Machine-learning estimates, not calculations

formula; space group; system; method; remark; result
monoclinic HfO2; -; Se_O-W_Hf complex; ML-HSE06; -; energy released by the reaction Se_O(+6) + W_Hf(+2) → Se_O–W_Hf(+8) -2.07 eV
α-Al2O3; -; Hf on Al's site next to Sc on Al's site; surrogate HSE06; shallow levels aren't counted; ε(0/-1) referenced to the valence band edge 6.76 eV
rutile SnO2; -; interstitial Ti atoms in charge state +2; ML-predicted r2SCAN; -; migration energy 1.05 eV
cubic BAs; -; Br occupying one As site in the first coordination shell of Be on the B sublattice; ML-estimated HSE06; -; binding energy (positive if they attract) (Be_B(-1) + Br_As(+1) → Be_B–Br_As(0)) 1.1 eV
bulk 2H-WS2; -; Mg substituting for W as a nearest neighbour of substitutional C on the W site; surrogate HSE06; shallow levels aren't counted; ε(0/-1) referenced to the valence band edge 0.41 eV
4H-SiC; P63mc; selenium on the silicon site beside selenium substituting for silicon; ML-estimated HSE06; shallow levels aren't counted; +4/+2 level, VBM-referenced 0.73 eV
diamond cubic Si; -; Cu interstitial adjacent to the Te-on-Si substitution; ML-estimated HSE06; -; stabilization energy of the pair in Te_Si(+1) + Cu_i(+1) → Te_Si–Cu_i(+2) -0.11 eV
hafnon, HfSiO4; -; -1 state of Al(i); estimated HSE06; -; diffusion barrier 1.02 eV
beta-Ga2O3; C2/m; nearest-neighbor pair of Ti at a Ga site and Nb replacing a Ga atom; estimated HSE06; -; stabilization energy of the pair in Nb_Ga(+1) + Ti_Ga(+1) → Nb_Ga–Ti_Ga(+2) -0.29 eV
zinc-blende GaP; -; complex of W on the Ga sublattice and one Cl atom in an interstitial position at nearest-neighbour separation; estimated HSE06; shallow levels aren't counted; energy of the +1/0 transition above the valence band top 0.98 eV
bixbyite In2O3; -; Cl at an O site paired with O replacing an In atom; surrogate HSE06; shallow levels aren't counted; location of ε(+2/+1) above the valence band edge 1.55 eV
wurtzite GaN; -; Mn_Ga substitutional defect and the S_N substitutional defect on neighbouring sites; ML-estimated HSE06; shallow levels aren't counted; transition level above valence band (+1/0) 1.22 eV
quartz-type GeO2; -; complex of substitutional Sr on the Ge site and Si at a site normally held by Ge at nearest-neighbour separation; ML-HSE06; -; energy released by the reaction Si_Ge(0) + Sr_Ge(+1) → Si_Ge–Sr_Ge(+1) 0.7 eV
TiO2; P42/mnm; As hopping via vacancies, rutile, on O's site, paired with a vacancy of O, charge +1; ML-r2SCAN; -; hopping barrier for long-range diffusion 2.03 eV
m-ZrO2; -; substitutional Fe on the Zr site in the first coordination shell of one Li atom in place of a host Zr atom; ML-predicted HSE06; -; binding energy, neutral complex from neutral partners 0.69 eV
α-Ge; -; substitutional phosphorus impurity complexed with vanadium at an interstitial site; surrogate HSE06; -; association energy for P_Ge• + vanadium_i× ⇌ (P_Ge-vanadium_i)• (positive means attraction) 0.25 eV